Machine-learning estimates, not calculations

[ML-estimated r2SCAN+rVV10] Cr3Si(110) (Pm-3n) on TbMg(110) (Pm-3m): separation work = 3.2 J/m^2
[ML-estimated r2SCAN+rVV10] Ag(001) deposited on Si-terminated W5Si3(110) (remark: this method has passed no lab check, and failed one on pairs that react): ideal work of separation (W_sep) = 2.02 J/m^2
[ML-estimated r2SCAN+rVV10] Immm Na2PtO2(011) on P63mc AlN(0001)B: separation work = 2.21 J/m^2
[ML-estimated r2SCAN+rVV10] FePt(101) (P4/mmm) on TaAs(001) (I4_1md): separation work = 4.81 J/m^2
[ML-estimated r2SCAN+rVV10] Ag(100) (Fm-3m) on ZnAs(010) (Pbca) (remark: this method failed a lab check: work of separation): separation work = 1.43 J/m^2
[ML-estimated r2SCAN+rVV10] P-31m Ta2N(10-10) on I4/mcm Mo5Ge3(101): separation work = 4.5 J/m^2
[ML-estimated r2SCAN+rVV10] Ti3Al(0001) (P6_3/mmc) on Ta3N5(110) (Cmcm) (remark: this method failed a lab check: work of separation): separation work = 3.42 J/m^2
[ML-estimated r2SCAN+rVV10] Pt3Sn(111) deposited on Ta-terminated Ta2AlC(0001) (remark: this method has passed no lab check, and failed one on pairs that react): ideal work of separation (W_sep) = 4.75 J/m^2
[ML-estimated r2SCAN+rVV10] Pnnm PtGe2(110) on Fm-3m Th(110): separation work = 3.18 J/m^2
[ML-estimated r2SCAN+rVV10] P4/mmm MnPt(001) on P4/nmm TaMoN(001): separation work = 2.48 J/m^2
[ML-estimated r2SCAN+rVV10] YAg(111) (Pm-3m) on Ti5Al2C3(0001) (R-3m): separation work = 2.96 J/m^2
[ML-estimated r2SCAN+rVV10] Sb(0001) deposited on MoN-terminated MoN(11−20) (remark: this method has passed no lab check, and failed one on pairs that react): ideal work of separation (W_sep) = 1.31 J/m^2
[ML-estimated r2SCAN+rVV10] Cmcm SrSn(111) on Pnma CaSnO3(100) (remark: this method failed a lab check: work of separation): separation work = 1.61 J/m^2
[ML-estimated r2SCAN+rVV10] Y2BiO2(001) (I4/mmm) on ZrAl3(001) (I4/mmm): separation work = 2.37 J/m^2
[ML-estimated r2SCAN+rVV10] Mo2GaC(10-10) (P6_3/mmc) on Ir(100) (Fm-3m): separation work = 3.61 J/m^2
[ML-estimated r2SCAN+rVV10] DyH2(110) (Fm-3m) on Ac(100) (Fm-3m): separation work = 1.24 J/m^2